crystal  symmetry  system  functional  remark  result
Si1−xGex (x = 0.53125)/Si1−xGex (x = 0.75) heterojunction on Si(110)  -  -  ML-HSE06 + SOC  this method failed a lab check  VBO (Si0.46875Ge0.53125 − Si0.25Ge0.75) -0.2 eV
In3H8C14S7  Cc  -  ML-HSE06  -  electronic dielectric constant 4.2
melt-quenched amorphous Ca64Sb33As3  -  -  ML-r²SCAN with HSE06's shift  a learned potential made the glass; this method failed a lab check  predicted E_g (Tauc) 2.0 eV
Fe3Ge/Ge (001)  -  -  ML-r2SCAN  -  interface energy E_int 2.1 J/m^2
RuAg6Cl12  R-3  -  ML-r²SCAN+rVV10  -  ħω_p 1.0 eV
Mn6Al6In5Fe4B9  Fmmm  -  ML-r²SCAN, quasi-harmonic to first order  -  α_V/3 at 300 K (r2SCAN) 13 ppm/K
amorphous Al$_{0.52}$Si$_{0.34}$Ta$_{0.14}$O$_{1.408}$N$_{0.268}$  -  -  ML-r2SCAN  a learned potential made the glass  predicted bandgap with tail states 3.2 eV
Cu3SrO4  Cmmm  (110) surface  ML-r2SCAN  -  E_surf 1.0 J/m^2
SnRb2Te3  Cmc2_1  -  ML-r2SCAN  -  compression modulus 13 GPa
WV6Ge  Amm2  -  ML-r2SCAN  -  compression modulus 199 GPa
InCdSi11TeAs5  C2  In-on-Cd antisite (In_Cd)  ML-r²SCAN with HSE06 band edges  further charges may be stable  transition level ε(0/−1) measured from the VBM 1.2 eV
Rh2O3 (100) [Pbcn]/4H SiC (0001)B heterojunction, coincidence cell 2  -  -  ML-r²SCAN+rVV10 with HSE06 band edges  -  VBO (Rh2O3 − SiC) -0.2 eV
glassy Zr0.75Lu0.25O1.06N0.54  -  -  ML-r²SCAN+rVV10  a learned potential made the glass  dens. 6.5 g cm⁻³
Ni3MgLiTe4Se  C2  -  ML-r²SCAN+rVV10  -  average electron effective mass 1.0 m0
Sc2SiSe5  P63/mmc  -  ML-HSE06  -  predicted energy band gap 1.1 eV
InxGa1−xSb (x = 0.625)/In0.25Ga0.75As0.4375Sb0.5625 heterojunction on InAs0.75P0.25(001)  -  -  ML-HSE06 + SOC  this method failed a lab check  CBO (In0.25Ga0.75As0.4375Sb0.5625 − In0.625Ga0.375Sb) -0.3 eV
Tc7MnTe16  Pc  -  ML-HSE06  -  predicted energy band gap 0.0 eV
HfPd6Ga  P4/mmm  -  ML-r2SCAN  -  compression modulus 182 GPa
LaTe (100) [Fm-3m] contact on Ga4GeO8 (20-1) [C2/m]  -  -  ML-r²SCAN+rVV10 with HSE06 band edges  this method failed a lab check  Schottky barrier to the conduction band -0.1 eV
Mo2HfS8  P-3m1  (01-12) surface, from the bulk band edges  ML-HSE06  -  ionization energy 6.3 eV
Ag5SbS6  C2/m  neutral Ag vacancy, Ag-rich  ML-r2SCAN  -  energy of formation 0.8 eV
FeYTa2O8  I-4m2  evaluated at temperature T = 300 K  ML-r²SCAN+U  -  κ_L (isotopically pure) 3.1 W/(m K)
film of a-P0.6Ga0.4O2.1 on GaN  -  -  ML-r²SCAN with hybrid band edges  a learned potential made the glass; this method failed a lab check  conduction band offset (P0.6Ga0.4O2.1 minus GaN) 3.2 eV
W2Ag3Na3O6F6  R-3  S dopant on a F site (S_F)  ML-r²SCAN with HSE06 band edges  further charges may be stable  transition level ε(0/−1) measured from the VBM 1.6 eV